Estimated by a model fitted to DFT

Calculations on P42/mnm CrO2(100) on Im-3m Ta(110) with surrogate r2SCAN+rVV10 yield a work of separation of 3.93 J/m².
With surrogate r2SCAN+rVV10, we obtain for R3m NiS (11$\bar{2}$0) on top of Pm$\bar{3}$m Sc$_3$InN (100) a work of separation of 3.01 J/m².
With surrogate r2SCAN+rVV10, we obtain for I41/amd CaCrO4(100) on P63/mmc SrIn2P2(0001) a work of separation of 0.9 J/m².
With surrogate r2SCAN+rVV10, we obtain for Im$\bar{3}$m W (111) on top of Fm$\bar{3}$m Ir (110) a work of separation of 6.93 J/m².
With surrogate r2SCAN+rVV10, we obtain for P$\bar{3}$m1 Sc$_2$C (0001) on top of Pnma SrY$_2$O$_4$ (100) (remark: this method failed a lab check: work of separation) a work of separation of 1.1 J/m².
With surrogate r2SCAN+rVV10, we obtain for P6$_3$/mmc Pt$_2$B (10$\bar{1}$0) on top of Pm$\bar{3}$m NdZn (111) a work of separation of 3.46 J/m².
Calculations on Pmn21 TaIrTe4(001) on Pm-3m ScPt3(110) with surrogate r2SCAN+rVV10 yield a work of separation of 1.82 J/m².
With surrogate r2SCAN+rVV10, we obtain for Fd$\bar{3}$m ZrMo$_2$ (111) on top of F$\bar{4}$3m InSb (111)B (remark: this method failed a lab check: work of separation) a work of separation of 3.27 J/m².